Estimates, from a fitted model

# ML-estimated energy gap [electron volts]; ML-estimated total thermal conductivity [W/(cm K)]; ML-estimated volume per atom [Å³ per atom]; ML-estimated formation energy [eV/atom]
ErH3, 2.55 0.067 9.24 -0.62
PrB0.95Bi0.05O3, 4.57 0.0221 12.38 -3.3
ZnTeO4, 3.30 0.107 11.24 -1.4
ZnAg2GeS4, 2.54 0.0074 21.4 -0.49
Os0.94C0.06Si, 0.62 0.128 13.21 -0.37
Sn0.87Sb0.13O2, 3.91 0.270 11.82 -1.9
Sr0.8Ba0.2Te, 3.32 0.0294 37.8 -2.0
Mg2P4SiSn, 2.03 0.093 22.6 -0.47
Na2ZnSi2S6, 3.72 0.0139 22.2 -1.1
Li0.78K5.22W6C2O25, 3.70 0.0124 14.37 -2.2
ZnCd0.4Be1.6Sb2 (P-3m1), 0.44 0.0317 20.6 -0.05
CsMn0.9Mg0.1Bi, 0.37 0.0143 36.2 -0.36
Ca0.16Mg0.84S, 4.64 0.0406 18.72 -1.8
Cl3EuLi, 3.48 0.0115 22.8 -2.5
Mn0.8Zn1.2TeSe, 2.15 0.0211 25.6 -0.68
PtC4O2I2, 2.22 0.0272 23.7 -0.19
Ag5P(S2Br)2, 2.55 0.00226 22.4 -0.33
KGaSeS, 2.99 0.0185 26.5 -1.2
Ba4Sb2Te, 0.93 0.0070 41.0 -1.4
Mg2In2Se2O3, 2.29 0.0394 16.87 -1.8
PbTe0.5Ba0.105Se0.245S0.15, 0.48 0.0054 31.6 -0.54
Ge0.95Si0.05V4S8, 0.37 0.0215 17.48 -1.0
TlGaSe0.6S1.4, 2.47 0.0073 25.0 -0.69
RbY0.95Gd0.05Te2, 2.37 0.0149 36.8 -1.6